Output of a DFT surrogate for real and hypothetical materials (not first-principles results):

Calculations on the (1 0 3) facet of CaAgCu [Imma] with ML-DFT-r2SCAN yield a workfunction of 3.14 eV.

With an ML model of the study of a defect (r2SCAN, against HSE06's band edges), we obtain for Er on Sc's site in In2ScAlAs4 [I-4] (remark: further charges may be stable) a defect formation energy at mid-gap under the most favorable growth conditions of 0.67 eV.

Calculations on Ca2Dy2CuAgTe6 [P1] with ML-r2SCAN+rVV10 yield a hole effective mass of 0.49 m0.

Calculations on the (1 0 3) facet of YMn₂Al₂C [P4/mmm] with ML-DFT-r2SCAN yield a specific surface energy of 1.64 J m-2.

Calculations on YRhTiO₅ [P2₁] with ML-r2SCAN+rVV10 yield a B0 of 193 GPa.

Calculations on bilayer Ni₂AsTe₂ with ML-r2SCAN+rVV10 (remark: this method failed a lab check) yield an interfacial work of separation of 0.379 J m-2.

With ML-r2SCAN+rVV10, we obtain for Gd₂Ti₄CO₆ [P3̄] a shear modulus of 89 GPa.

Calculations on EuTiO₃Cl [C2/m] with ML-DFT-HSE06 yield a predicted energy band gap of 3.07 eV.